Estimates for ideal, clean interfaces

P42/mnm V8N(100) on Pm-3m SrTiO3(100) by estimated r²SCAN+rVV10 (remark: this method failed a lab check: work of separation) → interfacial work of separation 2.94 J m-2
I41md NbP(103) on R-3 SbI3(01-12) by estimated r²SCAN+rVV10 (remark: this method failed a lab check: work of separation) → interfacial work of separation 0.84 J m-2
TaSb2(10-1) deposited on Ta5Si3(110) by estimated r²SCAN+rVV10 → interfacial work of separation 2.67 J m-2
cubic CdS(110) deposited on LiCoO2(10-14) by estimated r²SCAN+rVV10 → interfacial work of separation 0.84 J m-2
MoN(10−10) (δ-MoN type) covered by Hf(0001) by estimated r²SCAN+rVV10 (remark: this method has passed no lab check, and failed one on pairs that react) → interfacial work of separation 4.33 J m-2
P6/mmm CoSn(10-10) on I4/mcm TlInSe2(110) by estimated r²SCAN+rVV10 (remark: this method failed a lab check: work of separation) → interfacial work of separation 1.4 J m-2
NbTe4(100) deposited on V3B2(100) by estimated r²SCAN+rVV10 → interfacial work of separation 2.35 J m-2
WC(10-10) deposited on Ba3P14(010) by estimated r²SCAN+rVV10 (remark: this method failed a lab check: work of separation) → interfacial work of separation 1.27 J m-2
BaF2(110) deposited on ScNiSb(110) by estimated r²SCAN+rVV10 → interfacial work of separation 0.99 J m-2
P4/nmm PbClF(001) on P4/nmm BiOF(001) by estimated r²SCAN+rVV10 → interfacial work of separation 0.34 J m-2
NbIr(110) deposited on Ag2ZnSiS4(010) by estimated r²SCAN+rVV10 (remark: this method failed a lab check: work of separation) → interfacial work of separation 1.88 J m-2
Er(0001) deposited on Ni3P(100) by estimated r²SCAN+rVV10 → interfacial work of separation 3.92 J m-2
CsPbF3(100) deposited on ZnGeAs2(110) by estimated r²SCAN+rVV10 → interfacial work of separation 0.33 J m-2
LuIr2(111) deposited on Ti(10-11) by estimated r²SCAN+rVV10 → interfacial work of separation 5.93 J m-2
In(001) deposited on KHgF3(110) by estimated r²SCAN+rVV10 (remark: this method failed a lab check: work of separation) → interfacial work of separation 1.47 J m-2
I4/mcm Hf2Si(211) on P-6m2 WN(10-10) by estimated r²SCAN+rVV10 → interfacial work of separation 3.19 J m-2